Task: estimate the ML-PBEsol result for a ScHf₂InN(1 1 2) slab (P4/mmm, #123).
Answer: surface formation energy 1.74 J m⁻²